These calculated values have been blurred a little, so none is exact

approximate DFT (r2SCAN) gives Ru migration by the interstitial mechanism in AlAs (F-43m) (zinc-blende, charge 0, unpaired electrons: 2) a migration barrier (in all three dimensions) of 0.76 eV. approximate hybrid DFT (HSE06) gives Ga_i migration in rutile GeO2 (q = +3) a migration barrier (along [0 0 1]) of 0.15 eV. approximate DFT (r2SCAN) gives Co migration by the interstitial mechanism in Sc2O3 (Ia-3) (bixbyite, charge +1, unpaired electrons: 2) a migration barrier (in all three dimensions) of 1.87 eV. approximate DFT (r2SCAN) gives La_i migration in θ-Al2O3 (q = +3) a migration barrier (along [0 1 0]) of 2.13 eV. approximate DFT (r2SCAN) gives N migration by the vacancy mechanism in C (Fd-3m) (diamond-cubic, on C's site, paired with a vacancy of C, charge -1, unpaired electrons: 2) (remark: If the spin changes on the way, to 0 unpaired electrons, the barrier in r2SCAN could be as low as 5.76 eV; If the spin changes on the way, to 0 unpaired electrons, the barrier in HSE06 could be as low as 6.05 eV, or lower if opposite spins part) a migration barrier (in all three dimensions) of 6.57 eV. approximate DFT (r2SCAN) gives Zn_i migration in bixbyite In2O3 (q = +2) a migration barrier (in all three dimensions) of 0.67 eV. approximate hybrid DFT (HSE06) predicts that H_i migration in bulk 2H-MoS2 (q = +1) has a migration barrier (within the (0 0 1) plane) of 0.33 eV. approximate hybrid DFT (HSE06) predicts that La migration by the interstitial mechanism in Si (Fd-3m) (diamond-cubic, charge +3) (remark: At the highest saddle the closed shell isn't the lowest electronic state; If the spin changes on the way, to 2 unpaired electrons, the barrier in r2SCAN could be as low as 0.94 eV; If the spin changes on the way, to 2 unpaired electrons, the barrier in HSE06 could be as low as 1.17 eV) has a migration barrier (in all three dimensions) of 1.33 eV.